Read every value below as a machine-learned estimate of what the stated method would give, not as a calculation or measurement. Some random noise has been added.

The ML-estimated r²SCAN prediction for the relaxed separation energy per unit area of the TiN(001)-on-B-terminated Ta2B(001) interface carrying an amount of H equivalent to 0.44 ML (remark: not checked against measurements) is about 0.7 J m⁻².
The ML-estimated r²SCAN result for the relaxed work of separation of TiC(110) covered first with H impurities at 5.7e14 cm⁻² and then with Ba(110) (remark: not checked against measurements) is 1.8 J m⁻².
If ML-estimated r2SCAN+rVV10 is used for the interface between Cu(111) and Ta3N5(011) containing 1/3 ML of Cl (remark: this method failed its lab check), the resulting relaxed adhesion energy (work per area to split the interface, minimized over which surface keeps the impurity) is 0.8 J m⁻².
The predicted relaxed interfacial work of separation for Ni(001) on rock salt-type TaN(001) with H at 0.88 monolayer coverage between them (remark: not checked against measurements), using ML-estimated r²SCAN, is about 1.7 J m⁻².
[ML-estimated r2SCAN+rVV10] The relaxed adhesion energy (work per area to split the interface, minimized over which surface keeps the impurity) for V(110) bonded to La2SiO5(-101) with an amount of N equivalent to 1/2 ML in between (remark: this method failed a lab check: a work of adhesion's change between two substrates) is 1.45 J m⁻².
The ML-estimated r²SCAN functional places the relaxed work of separation (impurity left on the energetically preferred surface) for the Ti(0001)/LaScO3(010) boundary decorated with H impurities at 8.2e14 cm⁻² (remark: not checked against measurements) at about 1.8 J m⁻².
System: N-terminated Ta2N(-12-11) coated with NiAl(110), with 0.44 ML of N at the boundary (remark: not checked against measurements); functional: ML-estimated r²SCAN; relaxed film-substrate work of separation: 2.1 J m⁻².
Estimated work of separation after relaxation for Sc2O3(110) coated with Ba(110), with 5.1e14 atoms/cm² of B at the boundary (remark: not checked against measurements) (ML-estimated r²SCAN): about 0.7 J m⁻².
Turning to an overlayer of Ru(0001) on CaF2(111) with B at 7.9 atoms per nm² at the buried interface (remark: this method failed a lab check: a work of adhesion's change between two substrates), the ML-estimated r2SCAN+rVV10 relaxed work of separation amounts to 0.7 J m⁻².
The ML-estimated r²SCAN number for the relaxed film-substrate work of separation of a film of Cd(0001) on B-terminated HfB2(0001) with S at 0.92 monolayer coverage at the interface (remark: not checked against measurements) is 0.7 J m⁻².
Next is the Ta(110)/ZrN(001) interface with F at a coverage of 3/4 ML (remark: this method has passed no lab check, and failed one on pairs that react), where ML-estimated r2SCAN+rVV10 puts the relaxed work of adhesion at 1.4 J m⁻².
